formula	symmetry	theory	static dielectric constant
tetragonal Hf3Y2Te3S6	P4bm	ML-DFT (r2SCAN)	20.1
SnH2F4	Cc	ML-DFT (r2SCAN)	13.1
monoclinic TaAg3O4	C2/c	ML-DFT (r2SCAN)	12.5
orthorhombic Ti4Mn3Li8O15	Cmc21	ML-r²SCAN+U and HSE06	20.8